Calculated results with some random noise added

bixbyite In2O3 (Ia-3), Al occupying one In site with substitutional N on the O site as its nearest neighbour by approximate HSE06 -> neutral complex dissociation energy 0.16 eV